Within ML-DFT-r2SCAN, v_{O}× in TeS4O14 [P21/c] (O-rich) is found to have a formation energy of 1.6 eV.

V_{Fe}× in Fe2AsSi [P4/mmm] (Fe-rich) was studied in ML-DFT-r2SCAN, where its formation energy equals 0.0 eV.

Within ML-r²SCAN+rVV10, v_{Ag}× in AgGaS2 (silver gallium disulfide) [P3m1] (Ag-rich) is found to have a formation energy of 0.4 eV.

A neutral Zn vacancy in Pt2AuZn3 [P4/mmm] (Zn-rich) was studied in ML-DFT-r2SCAN, where its formation energy equals 0.9 eV.

V_{Mg}× in Hf6Mg5 [Ibam] (Mg-rich) was studied in ML-DFT-r2SCAN, where its formation energy equals 1.5 eV.

V_{Sr}× in Sr6Mg23 [Cm] (Sr-rich) was studied in ML-DFT-r2SCAN, where its formation energy equals 1.8 eV.

Within ML-DFT-r2SCAN, a neutral Al vacancy in Al4GeO8 [C2/m] (Al-rich) is found to have a formation energy of 13.0 eV.

V_{Pt}× in YRh2PtB [P4/mmm] (Pt-rich) was studied in ML-DFT-r2SCAN, where its formation energy equals 2.2 eV.

Within ML-DFT-r2SCAN, v_{O}× in YAcO3 [P21/m] (O-rich) is found to have a formation energy of 6.6 eV.

Within ML-DFT-r2SCAN, v_{Ba}× in BaNBi [P-6m2] (Ba-rich) is found to have a formation energy of 3.5 eV.

Within ML-DFT-r2SCAN, v_{N}× in Li2HfN2 [P-3m1] (N-rich) is found to have a formation energy of 4.7 eV.

V_{O}× in Al4Si3O12 [P-1] (O-rich) was studied in ML-r²SCANh, where its formation energy equals 6.1 eV.

A neutral C vacancy in Ca2Ta8Cr3GaC11 [I-42m] (C-rich) was studied in ML-DFT-r2SCAN, where its formation energy equals 0.9 eV.

Within ML-DFT-r2SCAN, a neutral N vacancy in GeMo2N4 [Fdd2] (N-rich) is found to have a formation energy of 2.0 eV.

V_{Sr}× in SrCaSi [Pnma] (Sr-rich) was studied in ML-DFT-r2SCAN, where its formation energy equals 2.7 eV.

V_{Ge}× in Ge5Se6 [R-3m] (Ge-rich) was studied in ML-r²SCAN+D4, where its formation energy equals 0.3 eV.

Within ML-DFT-r2SCAN, a neutral V vacancy in Ti3VGa4 [Pmma] (V-rich) is found to have a formation energy of 1.5 eV.

Within ML-DFT-r2SCAN, a neutral O vacancy in La2HfO4 [R-3m] (O-rich) is found to have a formation energy of 6.4 eV.

Within ML-DFT-r2SCAN, v_{Zn}× in Ta4AuZn2 [P6222] (Zn-rich) is found to have a formation energy of 2.4 eV.

V_{Cu}× in CuMg2InTe4 [I-42m] (Cu-rich) was studied in ML-DFT-r2SCAN, where its formation energy equals 0.6 eV.

Within ML-DFT-r2SCAN, a neutral Zr vacancy in LiZr2AsSe3 [P-3m1] (Zr-rich) is found to have a formation energy of 5.9 eV.

V_{Se}× in NbPtSe5 [Cmcm] (Se-rich) was studied in ML-r²SCAN+rVV10, where its formation energy equals 1.2 eV.

Within ML-DFT-r2SCAN, a neutral O vacancy in BaGaSbO5 [C2/c] (O-rich) is found to have a formation energy of 3.7 eV.

Within ML-r²SCAN+U, v_{O}× in CsCrPuO6 [Imma] (O-rich) is found to have a formation energy of 0.7 eV.